Machine-learning estimates, not calculations

* Cu3Au-type PaIr3 (110)/tetragonal AgInS2 (110) stack: ML-predicted r2SCAN+rVV10 (remark: this method failed a lab check: work of separation) interfacial work of separation 2.5 J/m²
* hexagonal LaGa2 (10-11)/tetragonal Ta2Si (101) stack: ML-predicted r2SCAN+rVV10 interfacial work of separation 2.8 J/m²
* Pnma SrNbO3(010) on Fm-3m KI(100): ML-predicted r2SCAN+rVV10 (remark: this method failed a lab check: work of separation) interfacial work of separation 0.5 J/m²
* C15 ZrW2 (100)/cubic CdS (110) stack: ML-predicted r2SCAN+rVV10 (remark: this method failed a lab check: work of separation) interfacial work of separation 2.6 J/m²
* P63/m Nb3S4(10-10) on Fm-3m Ni(100): ML-predicted r2SCAN+rVV10 interfacial work of separation 2.3 J/m²
* hexagonal MgB2 (10-10)/cuprite Cu2O (111) stack: ML-predicted r2SCAN+rVV10 (remark: this method failed a lab check: work of separation) interfacial work of separation 2.7 J/m²
* L12 VRh3 (110)/fcc Ag (100) stack: ML-predicted r2SCAN+rVV10 interfacial work of separation 2.9 J/m²
* CsCl-type TbZn (100)/cubic V3Sn (100) stack: ML-predicted r2SCAN+rVV10 interfacial work of separation 3.5 J/m²
* CuAu(101) on TaN(10−10) (tungsten carbide structure): ML-predicted r2SCAN+rVV10 (remark: this method has passed no lab check, and failed one on pairs that react) interfacial work of separation 1.4 J/m²
* hexagonal TaS2 (0001)/C15 PrMg2 (110) stack: ML-predicted r2SCAN+rVV10 interfacial work of separation 2.5 J/m²
* CsCl-type NdHg (111)/monoclinic Ag2SiS3 (001) stack: ML-predicted r2SCAN+rVV10 (remark: this method failed a lab check: work of separation) interfacial work of separation 1.9 J/m²
* hexagonal BaAg5 (0001)/cubic PbS (100) stack: ML-predicted r2SCAN+rVV10 (remark: this method failed a lab check: work of separation) interfacial work of separation 1.1 J/m²
* cubic KCl (100)/rock-salt LiI (110) stack: ML-predicted r2SCAN+rVV10 interfacial work of separation 0.2 J/m²
* cubic PtAl (100)/rhombohedral CrGeTe3 (0001) stack: ML-predicted r2SCAN+rVV10 (remark: this method failed a lab check: work of separation) interfacial work of separation 0.7 J/m²
* Hf(0001) on ZrN(001) (rock salt structure): ML-predicted r2SCAN+rVV10 (remark: this method has passed no lab check, and failed one on pairs that react) interfacial work of separation 2.9 J/m²
* Fm-3m CoSi2(111) on Cmc21 Si2N2O(010): ML-predicted r2SCAN+rVV10 (remark: this method failed a lab check: work of separation) interfacial work of separation 2 J/m²
* monoclinic Pt3Si (110)/WC-type MoP (0001) stack: ML-predicted r2SCAN+rVV10 interfacial work of separation 5.1 J/m²
* scheelite-type SrZnF4 (112)/antifluorite Na2O (111) stack: ML-predicted r2SCAN+rVV10 interfacial work of separation 0.6 J/m²
* Pm-3m TbZn(110) on Ibam Ba2ZnAs2(010): ML-predicted r2SCAN+rVV10 (remark: this method failed a lab check: work of separation) interfacial work of separation 1.1 J/m²
* tetragonal MgSiAs2 (100)/α-ThSiO4 (110) stack: ML-predicted r2SCAN+rVV10 interfacial work of separation 1.2 J/m²
* hexagonal Nb4AlC3 (0001)/scheelite-type HfGeO4 (103) stack: ML-predicted r2SCAN+rVV10 (remark: this method failed a lab check: work of separation) interfacial work of separation 3.2 J/m²
* tetragonal LuVO4 (110)/rock-salt LiH (100) stack: ML-predicted r2SCAN+rVV10 interfacial work of separation 0.4 J/m²
* monoclinic CuAl (11-2)/rock-salt InTe (100) stack: ML-predicted r2SCAN+rVV10 interfacial work of separation 1.1 J/m²
* α-V2C (010)/tetragonal TiGa3 (101) stack: ML-predicted r2SCAN+rVV10 interfacial work of separation 4.1 J/m²
* hexagonal WN (10-12)/tetragonal Sn (110) stack: ML-predicted r2SCAN+rVV10 interfacial work of separation 2.8 J/m²
* Y(0001) on B-ended AlB2(0001) (aluminium diboride structure): ML-predicted r2SCAN+rVV10 (remark: this method has passed no lab check, and failed one on pairs that react) interfacial work of separation 4.3 J/m²
* hexagonal Ho (10-11)/TaN (11-20) [P-62m] stack: ML-predicted r2SCAN+rVV10 interfacial work of separation 3.6 J/m²
* orthorhombic Si2N2O (110)/orthorhombic Ca2Sn (001) stack: ML-predicted r2SCAN+rVV10 interfacial work of separation 1.6 J/m²
* Im-3m W(110) on C2/m Ti8Se3(001): ML-predicted r2SCAN+rVV10 interfacial work of separation 3.9 J/m²
* trigonal Ta2C (0001)/orthorhombic BaSiO3 (001) stack: ML-predicted r2SCAN+rVV10 (remark: this method failed a lab check: work of separation) interfacial work of separation 1 J/m²
* Pm-3m VIr3(111) on P63/mmc Os(10-10): ML-predicted r2SCAN+rVV10 interfacial work of separation 5.6 J/m²
* hexagonal Co (0001)/1T'-MoTe2 (001) stack: ML-predicted r2SCAN+rVV10 interfacial work of separation 1.3 J/m²